Values estimated by a neural network (not calculations)

Ir on BeTe(110) was studied in ML-r²SCAN, where its interface energy equals 1.38 J/m².

Within ML-r²SCAN, ZrMo2 on InGaP2(001) is found to have an interface energy of -0.49 J/m².

a film of NiGa on AlN (10-10) was studied in ML-r²SCAN, where its interface energy equals 1.97 J/m².

YZn3 on GaP(110) was studied in ML-r²SCAN, where its interface energy equals 0.09 J/m².

a film of Ir on CdZnTe<sub>2</sub> (001) was studied in ML-r²SCAN, where its interface energy equals 1.42 J/m².

a film of Au on GaN (000-1) was studied in ML-r²SCAN, where its interface energy equals 1.14 J/m².

a film of ZrBi on Ge (110) was studied in ML-r²SCAN, where its interface energy equals 0.22 J/m².

ScSb on ZnTe(110) was studied in ML-r²SCAN, where its interface energy equals 0.09 J/m².